Machine-learning estimates for known or invented materials (not simulated directly):

When C16F13N3O (space group Pc, #7) is calculated with ML-r2SCAN+rVV10, the valence-band hole effective mass is 8.5 m₀. We ran ML-r2SCAN+U on BaVCuBi2O7 (space group P-1) and found that its valence-band hole effective mass is 6.7 m₀. We ran ML-r2SCAN+rVV10 on NaLi2AsS2O2 (space group Pmn21, #31) and found that its valence-band hole effective mass is 2.44 m₀. We ran ML-r2SCAN+U on Rb3Ca2Mn2FeF13 (space group P-3m1) and found that its valence-band hole effective mass is 43 m₀. When ordered Cd0.125Zn0.875P2 (space group C2, #5) is calculated with ML-r2SCAN+rVV10, the valence-band hole effective mass is 0.69 m₀. We ran ML-r2SCAN meta-GGA on Ba3P14 (space group P21/c, #14) and found that its valence-band hole effective mass is 2.77 m₀. We ran ML-r2SCAN meta-GGA on Y3Mg2VO8 (space group R-3m, #166) and found that its valence-band hole effective mass is 17.7 m₀. We ran ML-r2SCAN meta-GGA on CuCa4O5 (space group C2/c, #15) and found that its valence-band hole effective mass is 6.7 m₀. We ran ML-r2SCAN meta-GGA on Y7TaSi8O28 (space group P1) and found that its valence-band hole effective mass is 21.0 m₀. We ran ML-r2SCAN+rVV10 on SnBi2S4 (space group R-3m, #166) and found that its valence-band hole effective mass is 0.60 m₀. We ran ML-r2SCAN meta-GGA on Tl2HgPu3O12 (space group Pmmn, #59) and found that its valence-band hole effective mass is 5.6 m₀. When CaYCTe3 (space group P1) is calculated with ML-r2SCAN meta-GGA, the valence-band hole effective mass is 0.97 m₀. When Sr2BiNiO6 (space group P2/m) is calculated with ML-r2SCAN+U, the valence-band hole effective mass is 1.23 m₀. We ran ML-r2SCAN+rVV10, averaged at 300 K on RbTiTlSiO5 (space group P21212) and found that its mean hole effective mass m_h* is 2.94 m₀. We ran ML-r2SCAN meta-GGA on K2TiH2F8 (space group P21/c, #14) and found that its valence-band hole effective mass is 37 m₀. When Ba3Cu3CO3F9 (space group P422, #89) is calculated with ML-r2SCAN meta-GGA, the valence-band hole effective mass is 7.4 m₀. We ran ML-r2SCAN meta-GGA on Rb3Se2S (space group P-62m, #189) and found that its valence-band hole effective mass is 2.76 m₀. When sodium aluminate (NaAlO2) (space group P63/mmc, #194) is calculated with ML-r2SCAN+rVV10, averaged at 300 K, the mean hole effective mass m_h* is 2.49 m₀. When Sb2TeS2 (space group Pnma) is calculated with ML-r2SCAN meta-GGA, the valence-band hole effective mass is 0.34 m₀. We ran ML-r2SCAN+rVV10 on Cs2TaS3 (space group Cmcm, #63) and found that its valence-band hole effective mass is 4.2 m₀. When Sc3Cu2Bi2Rh3Se13 (space group Pnma, #62) is calculated with ML-r2SCAN meta-GGA, the valence-band hole effective mass is 1.42 m₀. When CsKHgCl4 (space group P21/m, #11) is calculated with ML-r2SCAN+rVV10, the valence-band hole effective mass is 1.73 m₀. We ran ML-r2SCAN+U on FeSc3O6 (space group R-3, #148) and found that its valence-band hole effective mass is 7.9 m₀. We ran ML-r2SCAN+rVV10 on B8SbAs5P2 (space group Pm, #6) and found that its valence-band hole effective mass is 0.322 m₀. We ran ML-r2SCAN+rVV10 on Li2Ca[B6O7(OH)6]2·2H2O (space group P-1, #2) and found that its valence-band hole effective mass is 18.2 m₀. We ran ML-r2SCAN meta-GGA on Ti3SnO8 (space group Immm, #71) and found that its valence-band hole effective mass is 1.69 m₀. We ran ML-r2SCAN+rVV10 on K3NaU3S8 (space group R-3m) and found that its valence-band hole effective mass is 7.4 m₀. When K2SrTaO4F (space group Pnma, #62) is calculated with ML-r2SCAN meta-GGA, the valence-band hole effective mass is 4.4 m₀. When BaLaBeO3F (space group C2/m, #12) is calculated with ML-r2SCAN+rVV10, the valence-band hole effective mass is 2.32 m₀. When CsRbPbCl4 (space group I4mm, #107) is calculated with ML-r2SCAN+rVV10, the valence-band hole effective mass is 0.35 m₀. When Sr3Nb6Si2As2O25 (space group P-1) is calculated with ML-r2SCAN+U, the valence-band hole effective mass is 8.6 m₀. When CdAl2I6Br2 (space group C2/m, #12) is calculated with ML-r2SCAN+U+rVV10, the valence-band hole effective mass is 1.99 m₀.